CaNb on amorphous HfO2 | ML-r²SCAN (remark: a learned potential made the glass) | unrelaxed work of separation: 2.8 J/m²
BeGeLi<sub>2</sub>S<sub>4</sub> [C222<sub>1</sub>] | ML-r²SCAN | mean linear thermal expansion at 300 K: 12 ppm/K
amorphous Si<sub>20.8</sub>Al<sub>10.8</sub>B<sub>4.3</sub>O<sub>64.2</sub> | ML-r2SCAN+rVV10 (remark: a learned potential made the glass) | Young's modulus: 70 GPa
Au<sub>3</sub>Ba<sub>2</sub>Cu<sub>3</sub>PdRb<sub>6</sub>Sb<sub>3</sub> [P3m1] | ML-r²SCAN | plasma energy in r2SCAN: 1.9 eV